Learned estimates of DFT results for real and hypothetical materials:

- ZnIrTaMg (F-43m): ML-DFT-r2SCAN m<sub>e</sub>* 0.5 m₀
- RhFr<sub>3</sub>F<sub>6</sub> (C2/m): ML-DFT-r2SCAN m<sub>e</sub>* 4 m₀
- ZnCdIn<sub>3</sub>SiAgTe<sub>7</sub> (C2/c): ML-r2SCAN+rVV10 m<sub>e</sub>* 0.28 m₀
- NbAlBa<sub>2</sub>S<sub>6</sub> (R-3m): ML-DFT-r2SCAN m<sub>e</sub>* 0.4 m₀
- scandium tellurate (P4<sub>2</sub>/mnm): ML-DFT-r2SCAN m<sub>e</sub>* 0.9 m₀
- MoBi<sub>7</sub>Ni<sub>14</sub>Sc<sub>7</sub>S<sub>42</sub>O<sub>3</sub> (P2<sub>1</sub>/c): ML-r2SCAN+U m<sub>e</sub>* 2.7 m₀
- NbAlCaO<sub>5</sub> (C2/c): ML-DFT-r2SCAN m<sub>e</sub>* 1.5 m₀
- Ca2HgZnSe4 (I-42m): ML-r2SCAN, without spin-orbit coupling, over all directions m<sub>e</sub>* 0.23 m₀
- Ti<sub>3</sub>ZrBa<sub>2</sub>N<sub>2</sub>O<sub>12</sub> (R3m): ML-r2SCAN+U m<sub>e</sub>* 4 m₀
- Mn<sub>2</sub>CaSrBa<sub>2</sub>Te<sub>6</sub> (Cmcm): ML-r2SCAN+rVV10 m<sub>e</sub>* 0.6 m₀
- Fr2TlYF6 (Fm-3m): ML-r2SCAN+rVV10 m<sub>e</sub>* 0.8 m₀
- PbTiS<sub>4</sub> (C2/m): ML-HSE06 + spin-orbit coupling m<sub>e</sub>* 0.4 m₀